Estimated by a model fitted to DFT

At the ML-r²SCAN+rVV10 level, B2 HoMg(100)/fcc Cu(111) shows a work of separation of 2.88 J/m².
According to ML-r²SCAN+rVV10, tetragonal CaMoO4(112)/orthorhombic Ag2BaSnS4(001) has a work of separation of 0.78 J/m².
According to ML-r²SCAN+rVV10, Zr-terminated aluminium diboride-type ZrB2(0001) covered by Ca(111) (remark: this method has passed no lab check, and failed one on pairs that react) has a work of separation of 2.17 J/m².
At the ML-r²SCAN+rVV10 level, Pm-3m TiRe(100) on Fm-3m TbAs(100) shows a work of separation of 2.95 J/m².
According to ML-r²SCAN+rVV10, hexagonal LiPd(0001)/cubic V3Sb(111) has a work of separation of 3.52 J/m².
At the ML-r²SCAN+rVV10 level, tetragonal MnIr(110)/rutile IrO2(110) shows a work of separation of 3.47 J/m².
At the ML-r²SCAN+rVV10 level, tetragonal HfO2(001)/tetragonal Sr2ZnN2(001) shows a work of separation of 0.81 J/m².
At the ML-r²SCAN+rVV10 level, Ta-terminated TaN(0001) (ε-TaN type) covered by TiAl(101) (remark: this method has passed no lab check, and failed one on pairs that react) shows a work of separation of 4.94 J/m².